amorphous Si33As44S23 | ML-r2SCAN (remark: a learned potential made the glass) | static relative permittivity εr 9.7
LaRh2Al2B (P4/mmm), neutral Al vacancy, Al-rich | ML-r2SCAN | energy of formation 2.45 eV
MoW on amorphous Al2O3 | ML-r2SCAN (remark: a learned potential made the glass) | unrelaxed interfacial separation energy per unit area 2.34 J m-2
CoSb3(PO4)6 (R3) | ML-HSE06 | predicted band gap 3.40 eV
Ba4Sn3PtS8 (P321) | ML-r2SCAN | electronic part of the relative permittivity (εel) 7.07
Cs6PtGa4S10 (Immm) | ML-r2SCAN | bulk modulus B0 16.3 GPa
Be14Si36Ni7 (111) surface (Cm) | ML-BEEF-vdW, on RPBE's structures | energy of adsorption Ead of nitrogen at the BEEF-vdW level -0.75 eV
junction between KTa0.5Sb0.5O3 and BiAl0.25Sc0.75O3 grown on BaSnO3(001) | an ML model of a dielectric-dependent hybrid + SOC (remark: this method failed a lab check) | CBO (BiAl0.25Sc0.75O3 − KTa0.5Sb0.5O3) -0.22 eV
a-Zr0.66Ta0.34O2.17 | ML-r2SCAN+rVV10 (remark: a learned potential made the glass) | elastic modulus 124 GPa
In2Cu12Te9 (Pmn21), neutral Te vacancy, Te-rich | ML-r2SCAN+rVV10 | energy of formation 1.84 eV
LaFe2Si2 (I4/mmm), neutral vacancy on the La sublattice (V(La)), La-rich conditions | ML-r2SCAN | energy of formation 4.57 eV
CdS0.5625Te0.4375/Cd0.6875Mg0.3125Se0.9375Te0.0625 on ZnTe(001) | ML-HSE06 + SOC (remark: this method failed a lab check) | CBO (Cd0.6875Mg0.3125Se0.9375Te0.0625 − CdS0.5625Te0.4375) 0.09 eV
AlGa7Br8O8 (P-1) | ML-HSE06 | predicted band gap 3.66 eV
Ba3NGe2 (P-62m) | ML-r2SCAN+rVV10 | formation enthalpy -0.68 eV atom⁻¹
Sr2ZnTe2H2Se2O12 (P3m1) | ML-r2SCAN and HSE06 | electronic part of the relative permittivity (εel) 3.31
junction between β-AlIn0.25Ga0.75O3 and β-In0.25Ga1.75O3 grown on β-Al0.5Ga1.5O3(010) | an ML model of a dielectric-dependent hybrid + SOC (remark: this method failed a lab check) | CBO (β-In0.25Ga1.75O3 − β-AlIn0.25Ga0.75O3) -0.88 eV